Predictions of a model fitted to DFT for possibly hypothetical materials (not simulated directly):

Li$_{17}$At$_2$Br$_{11}$Cl$_4$ in C2/c by ML-r2SCAN shifted to the HSE06 gap → onset of direct absorption at 1 per μm 5.03 eV
Pb2(BF4)F3 in R-3m by ML-r2SCAN+rVV10 shifted to the HSE06 gap → onset of direct absorption at 1 per μm 6.56 eV
MgMnF$_6$ in Fm-3m by ML-r2SCAN+U shifted to the HSE06 gap → onset of direct absorption at 1 per μm 5.38 eV
K$_3$BAs$_2$ in P4$_2$/mnm by ML-r2SCAN shifted to the HSE06 gap → onset of direct absorption at 1 per μm 2.56 eV